Estimated by a model fitted to DFT

## Si (Fd-3m), mobile interstitial Al carrying total charge 0, diamond-cubic
estimated HSE06 results
kinetic barrier to long-range diffusion: 1.32 eV

## bixbyite Sc2O3, interstitial Nb in the +5 charge state
ML-predicted r2SCAN results
migration enthalpy: 2.45 eV

## tetragonal SrTiO3, Y occupying one Ti site adjacent to the Ga_Ti substitutional defect
ML-predicted HSE06 results
binding energy, neutral complex from neutral partners: 0.3 eV

## α-Al2O3, Fe on Al's site next to Ga on O's site
surrogate HSE06 results
remark: shallow levels aren't counted
transition level for -1/-2 relative to the VBM: 5.29 eV

## rhombohedral LaAlO3, Ag on La's site next to Ca on La's site
surrogate HSE06 results
fixed-charge binding energy (q = +1): 0.58 eV

## rock-salt MgO, 1NN complex of the B-on-Mg substitution with a single Nb atom replacing Mg
estimated HSE06 results
remark: shallow levels aren't counted
transition level above valence band (+1/0): 5.3 eV

## 3C-SiC, As_Si + V_Si complex in charge state -1
ML-estimated r2SCAN results
long-range migration barrier: 3.94 eV

## β-Si3N4, Si at a site normally held by N with Re on the Si sublattice as its nearest neighbour
ML-HSE06 results
association energy for Re_Si(0) + Si_N(-1) → Re_Si–Si_N(-1): 1.96 eV

## baddeleyite-type HfO2, P_Hf-Mn_i pair
surrogate HSE06 results
remark: shallow levels aren't counted
position of the -1/-2 level above the VBM: 4.52 eV

## monoclinic ZrO2 (P21/c), Sc_Zr substitutional defect in the first coordination shell of one Ni atom in an interstitial position
ML-predicted HSE06 results
binding energy (positive if they attract) (Sc_Zr(-1) + Ni_i(+3) → Sc_Zr–Ni_i(+2)): 1.05 eV

## β-Ga2O3, Mg_Ga-Sc_Ga pair
ML-HSE06 results
binding energy (attraction positive) for Mg_Ga(0) + Sc_Ga(0) → Mg_Ga–Sc_Ga(0): 0.06 eV

## bixbyite In2O3, substitutional P on the O site and the Cl interstitial on neighbouring sites
surrogate HSE06 results
complex binding energy for total charge 0: 0.84 eV

## orthorhombic Si2N2O, nearest-neighbour configuration of the Sn_Si substitutional defect and Ag substituting for Si
ML-predicted HSE06 results
remark: shallow levels aren't counted
ε(+1/0) above the valence band maximum: 0.31 eV

## In0.5Ga0.5As, with In and Ga in alternate (001) planes (the real alloy is mostly random), Mn interstitial in charge state +1
surrogate r2SCAN results
migration barrier: 0.45 eV

## HfZrO4 (Pc), Ag substituting for Hf and the Zn_Zr substitutional defect on neighbouring sites, an ordered alloy
ML-HSE06 results
remark: shallow levels aren't counted
ε(-3/-4) − E_V: 1.99 eV

## h-BN, P_B-Cl_i pair
surrogate HSE06 results
remark: shallow levels aren't counted
transition level above valence band (+3/+1): 0.67 eV

## 2H-WS2 (P63/mmc), C_S-K_W complex
ML-predicted HSE06 results
fixed-charge binding energy for C_S(-1) + K_W(-2) → C_S–K_W(-3): 0.36 eV

## Ag (Fm-3m), Ag-site Ga with an adjacent Ag vacancy, fcc
estimated r2SCAN results
migration barrier: 0.56 eV

## zinc-blende GaP, gallium vacancy next to an extra, interstitial nickel atom
ML-HSE06 results
binding energy for v_Ga(0) + Ni_i(+1) → v_Ga–Ni_i(+1): 1.54 eV

## zinc-blende BAs, Pd interstitial in the +1 charge state
estimated r2SCAN results
migration barrier: 1.24 eV

## CaF2 (Fm-3m), diffusing In interstitials [+3], fluorite-type
ML-predicted r2SCAN results
migration barrier: 2.28 eV

## α-quartz SiO2, Ge replacing a Si atom beside Be on the Si site
estimated HSE06 results
neutral binding energy: 0.27 eV

## wurtzite GaN (P63mc), Hf_Ga-Ni_i pair
surrogate HSE06 results
binding energy (attraction positive) for Hf_Ga(+1) + Ni_i(+2) → Hf_Ga–Ni_i(+3): -1.09 eV

## germanium, I_Ge with a neighbouring V_Ge with charge +1
ML-r2SCAN results
activation energy for migration: 1.46 eV

## rutile TiO2, substitutional F on the O sublattice paired with La substituting for Ti
surrogate HSE06 results
remark: shallow levels aren't counted
transition level for 0/-1 relative to the VBM: 3.09 eV

## ZrSiO4, interstitial In atoms with charge +3, zircon-type
ML-r2SCAN results
long-range migration barrier: 0.36 eV

## ZnO (P63mc), P interstitial carrying total charge -1, wurtzite
estimated r2SCAN results
long-range migration barrier: 1.15 eV

## zinc-blende ZnS, extra, interstitial lithium atom beside a Mg_Zn substitution
ML-estimated HSE06 results
association energy for Mg_Zn(0) + Li_i(-1) → Mg_Zn–Li_i(-1): 0.18 eV

## zinc-blende InP, complex of a B_In substitution and cadmium on the indium site
estimated HSE06 results
binding energy in the neutral charge state: 0.04 eV

## rutile SnO2, Mg_Sn substitutional defect next to a single Mg atom replacing Sn
ML-predicted HSE06 results
complex binding energy, Mg_Sn(-1) + Mg_Sn(0) → Mg_Sn–Mg_Sn(-1): 1.54 eV

## wurtzite AlN, Sb on Al's site next to Zr on Al's site
ML-HSE06 results
remark: shallow levels aren't counted
charge transition level (-1/-2) below the conduction band minimum: 0.17 eV

## hafnon, HfSiO4, interstitial Te atoms with charge 0
ML-r2SCAN results
energy barrier for diffusion (excluding formation): 0.37 eV